a-In<sub>2</sub>O<sub>3</sub>-SnO<sub>2</sub>-Bi<sub>2</sub>O<sub>3</sub> (24.6 mol% SnO<sub>2</sub> and 8.8 mol% Bi<sub>2</sub>O<sub>3</sub>, balance In<sub>2</sub>O<sub>3</sub>) by ML-r2SCAN+rVV10 (remark: a learned potential made the glass) → Young's modulus E 101 GPa
Ba<sub>6</sub>AgO<sub>2</sub>(10-17) surface in R-3, rhombohedral by ML-r²SCAN → work function φ 2.33 eV